{"formula": "TaSi₂(101̄0)/HgCdO₂(100) interface", "xc": "ML-r2SCAN+rVV10 with HSE06 band edges", "remark": "this method failed a lab check", "electron barrier [eV]": -0.04}
{"formula": "junction between SiGe (Ge fraction 0.0625) and SiGe (Ge fraction 0.96875) (substrate: Si₀.₅Ge₀.₅(001))", "xc": "ML-HSE06 + SOC", "remark": "this method failed a lab check", "hole barrier from the first layer into the second [eV]": -0.72}
{"formula": "1L-phosphorene in contact with TiSe₂", "xc": "ML-r2SCAN+rVV10 with HSE06 band edges", "remark": "this method failed a lab check", "electron barrier [eV]": 1.27}
{"formula": "GeTeSe glass (atomic ratio Ge:Te:Se = 30:53:17)", "xc": "ML-r2SCAN+rVV10", "remark": "a learned potential made the glass", "formation energy [eV/atom]": 0.00}
{"formula": "Na₂ZnV₂O₄F₆·2H₂O", "sg": "P2₁/c", "case": "(1 0 2) slab, from the bulk band edges", "xc": "ML-r2SCAN", "ionization energy [eV]": 7.62}
{"formula": "ThHf₇O₁₆", "sg": "Ccc2", "case": "Th-site Nb (Nb_Th)", "xc": "ML-HSE06", "remark": "further charges may be stable", "transition level above valence band (+1/0) [eV]": 3.50}
{"formula": "ScAlGeO5", "sg": "Cmmm", "xc": "ML-r2SCAN", "electron effective mass [electron masses]": 0.55}
{"formula": "Al2Sn2O7", "sg": "C2/c", "xc": "ML-r2SCAN+rVV10", "hole mass [m_e]": 3.9}
{"formula": "inverse Heusler Mn₂NiGe", "case": "neutral missing Mn atom (v_Mn), μ_Mn at the Mn-rich limit", "xc": "ML-r2SCAN", "formation energy [eV]": -0.24}
{"formula": "Ca₁₈NpTl₂GeBi₆S₃₁", "sg": "Cm", "case": "Np on the Ge site (Np_Ge), in the growth environment that most promotes this defect", "xc": "ML-r2SCAN+rVV10 with HSE06 band edges", "remark": "further charges may be stable", "formation energy with Fermi level in mid gap [eV]": 0.22}
{"formula": "Nb31C32", "sg": "Pm-3m", "case": "(111) surface", "xc": "ML-r2SCAN", "surface energy [J/m²]": 2.60}
{"formula": "NiAl(110)–α-cristobalite-structured SiO₂(101) interface", "xc": "ML-r2SCAN+rVV10 with HSE06 band edges", "electron barrier [eV]": 3.93}
{"formula": "HfSiO₄(100)/NbRh₃(111) interface", "xc": "ML-r2SCAN+rVV10", "remark": "this method failed a lab check", "work of separation [J/m²]": 2.12}
{"formula": "BaLa₂F₈", "sg": "C2/m", "xc": "ML-r2SCAN", "electron effective mass [electron masses]": 16.2}
{"formula": "LiFe₃Co₃AsP₃", "sg": "P6̄m2", "case": "(101̄1) slab", "xc": "ML-PBEsol", "surface energy [J/m²]": 1.90}
{"formula": "AlPO₄(101̄0)/PbCl₂(100) junction, fit 2", "xc": "ML-r2SCAN+rVV10 with HSE06 band edges", "valence offset (film less substrate) [eV]": -2.73}
{"formula": "SrMg2CsSi", "sg": "I4mm", "xc": "ML-r2SCAN", "bulk modulus [GPa]": 19.6}
{"formula": "junction between β-Al₁.₂₅In₀.₅Ga₀.₂₅O₃ and β-(Al₀.₃₇₅Ga₀.₆₂₅)₂O₃ (substrate: β-Al₀.₇₅In₀.₂₅GaO₃(010))", "xc": "an ML model of a dielectric-dependent hybrid + SOC", "remark": "this method failed a lab check", "hole barrier from the first layer into the second [eV]": -0.18}
{"formula": "SrCN₂(011̄2)/Si(110) junction, fit 2", "xc": "ML-r2SCAN+rVV10 with HSE06 band edges", "valence offset (film less substrate) [eV]": -2.85}
{"formula": "Ca₂MgF₆", "sg": "P4₂/mnm", "xc": "ML-HSE06", "predicted band gap [eV]": 9.15}
{"formula": "Hf–Al–O–N glass (20.2 at.% Hf, 18.6 at.% Al, 47.1 at.% O and 14.1 at.% N)", "xc": "ML-r2SCAN+rVV10", "remark": "a learned potential made the glass", "density [g/cm³]": 7.12}
{"formula": "hexagonal Co(101̄0)/Cu₂MgSiS₄(010) interface", "xc": "ML-r2SCAN+rVV10 with HSE06 band edges", "remark": "this method failed a lab check", "electron barrier [eV]": 1.76}
{"formula": "Si–Mg–La–Al–O glass (20 at.% Si, 8.7 at.% Mg, 6.4 at.% La, 2.6 at.% Al and 62.3 at.% O)", "xc": "an ML model of a learned potential", "density [g/cm³]": 3.29}
{"formula": "Al₃RhO₆", "sg": "P2₁/c", "xc": "ML-DD-r2SCANH with spin-orbit coupling", "predicted band gap [eV]": 4.87}
{"formula": "glassy CaTiLa (atomic ratio Ca:Ti:La = 74:19:7)", "xc": "ML-r2SCAN", "remark": "a learned potential made the glass", "density [g/cm³]": 2.13}
{"formula": "Ba₂SeS", "sg": "Pmmn", "case": "(0 1 0) slab", "xc": "ML-r2SCAN+rVV10", "surface energy [J/m²]": 0.50}
{"formula": "VB₂/GaSb(100) Schottky junction", "xc": "ML-r2SCAN", "interface energy [J/m²]": 1.76}
{"formula": "amorphous Sc0.8Nd0.2O1.29N0.14 on 4H-SiC", "xc": "ML-r2SCAN with hybrid band edges", "remark": "a learned potential made the glass; this method failed a lab check; 4f levels left out", "electron barrier [eV]": 0.34}
{"formula": "P63/mmc Lu(10-10) on P-3m1 Ba5Nb4O15(0001)", "xc": "ML-r2SCAN+rVV10 with HSE06 band edges", "remark": "this method failed a lab check", "electron barrier [eV]": 0.48}
{"formula": "AlP/AlAs0.4375P0.5625 on GaAs(001)", "xc": "ML-HSE06 + SOC", "remark": "this method failed a lab check", "electron barrier from the first layer into the second [eV]": 0.17}
{"formula": "MnPSbO₆", "sg": "Cc", "xc": "ML-r2SCAN+U", "shear modulus [GPa]": 58}
{"formula": "KLaO₂(0001)/SiC(110) (F4̄3m) junction", "xc": "ML-r2SCAN+rVV10 with HSE06 band edges", "valence offset (film less substrate) [eV]": 1.00}